Provenance: each value below was estimated by a machine-learned model emulating the named method, and none was calculated or measured. Some random noise has been added.

The table lists the ML-estimated r2SCAN+rVV10 work of separation after relaxation for SrO-ended cubic perovskite-type SrTiO3(001) coated with Ni(001), with Cl at 10.5 atoms per nm² at the boundary (remark: this method failed a lab check: a work of adhesion's change between two substrates) as 0.9 J/m2.
Checked the ML-estimated r2SCAN work of separation after relaxation for Sb(0001) bonded to Re-ended ReB2(0001) (rhenium diboride structure) with a sheet density of 6.0e14 B atoms per cm² in between (remark: not checked against measurements) and got about 1.65 J/m².
At the ML-estimated r2SCAN level, the dopant segregation energy (positive if the dopant prefers the semiconductor interior to every interface site) for a substitutional Sb atom at the interface that Ge(001) forms with V (remark: an idealized interface) is about -1.2 eV.
The ML-estimated HSE06 pair binding energy (neutral charge states, negative if unbound) for an interstitial Cr atom immediately neighbouring a vacancy on the O sublattice in ZrSiO4 is about 2.9 eV.
Method: ML-estimated r2SCAN+rVV10; property: relaxed work of separation (cost per unit area of detaching the film, with the impurity on the more favourable face); structure: the Ir(111)/rutile-type RuO2(110) interface with F at 2.6 atoms per nm² (remark: this method has passed no lab check, and failed one on pairs that react); value: 1.2 J/m².
The ML-estimated HSE06 result for the complex binding energy (sum of the two neutral formation energies minus that of the neutral pair) of an interstitial Cr atom directly beside substitutional Ni on the Si site in Si (Fd-3m) is 1.8 eV.
For the interfacial segregation energy of C on a host lattice site at the Mo/Si(111) interface (remark: an idealized interface), ML-estimated r2SCAN yields 0.1 eV.
With exchange and correlation described by ML-estimated HSE06, the defect-pair binding energy for a single Ti atom replacing Si and the Sb_Zr substitutional defect in adjacent positions in the zircon, ZrSiO4 lattice (remark: all defects neutral) is about 0.9 eV.
The predicted pair dissociation energy (energy needed to split the neutral pair into isolated neutral defects) for Te substituting for O and one P atom in place of a host O atom side by side in rock-salt MgO, using ML-estimated HSE06, is 0.30 eV.
Modelling the Ru interstitial directly beside Ba on the Al sublattice in Al2O3 (R-3c) (remark: all defects neutral) with ML-estimated HSE06, one finds that the binding energy is about 6.2 eV.
System: Y on the Si sublattice in the first coordination shell of Ta occupying one Ge site in SiGe; functional: ML-estimated HSE06; neutral complex binding energy: 3.47 eV.
In ML-estimated r2SCAN, the separation energy per unit area (after relaxation, impurity kept on the side that minimizes the energy) associated with Cu(111) bonded to CaO(001) (rock salt structure) with 1.1e15 H atoms per square centimetre in between (remark: not checked against measurements) is about 0.61 J/m².
Estimated pair binding energy for a pair of adjacent defects in SiGe, ordered as zinc blende (the real alloy is random) comprising Mg on the Si sublattice and one H atom in place of a host Ge atom (remark: all defects neutral) (ML-estimated HSE06): about 2.2 eV.
